Estimates for ideal, clean interfaces

According to surrogate r²SCAN+rVV10, Ni3Ge(111) (Pm-3m) on a GaSe(0001) (P63/mmc) substrate (remark: this method failed a lab check: work of separation) has a work of separation of 0.6 J/m².
At the surrogate r²SCAN+rVV10 level, Fd-3m Pd13Te3(111) on P-3m1 TiS2(0001) (remark: this method failed a lab check: work of separation) shows a work of separation of 1.5 J/m².
At the surrogate r²SCAN+rVV10 level, Pm-3m YZn(111) on R-3m Sb2Te3(0001) (remark: this method failed a lab check: work of separation) shows a work of separation of 2.6 J/m².
At the surrogate r²SCAN+rVV10 level, CdTe(110) (F-43m) on a CdAs2O6(10-10) (P-31m) substrate shows a work of separation of 0.5 J/m².
At the surrogate r²SCAN+rVV10 level, Ga2O3(0001) (R-3c) on a Ba3V2O8(0001) (R-3m) substrate shows a work of separation of 1.4 J/m².
At the surrogate r²SCAN+rVV10 level, Pbcn FeAl3Si2(001) on P6/mmm NbAu2(11-20) shows a work of separation of 3.4 J/m².
According to surrogate r²SCAN+rVV10, Im-3m Fe(111) on Pm-3m RuAl(100) has a work of separation of 4.7 J/m².
According to surrogate r²SCAN+rVV10, TaTe4(100) (P4/mcc) on a Cu(111) (Fm-3m) substrate has a work of separation of 1.2 J/m².
At the surrogate r²SCAN+rVV10 level, TiSi2(111) (Fddd) on a CuAu(001) (P4/mmm) substrate shows a work of separation of 3.1 J/m².
At the surrogate r²SCAN+rVV10 level, Nb4O5(201) (P42/nmc) on a Co(111) (Fm-3m) substrate shows a work of separation of 2.7 J/m².
According to surrogate r²SCAN+rVV10, LiO(0001) (P63/mmc) on a CuAlSe2(110) (I-42d) substrate has a work of separation of 0.6 J/m².
According to surrogate r²SCAN+rVV10, Ag(111) (Fm-3m) on an InVO4(001) (Cmcm) substrate (remark: this method failed a lab check: work of separation) has a work of separation of 1.4 J/m².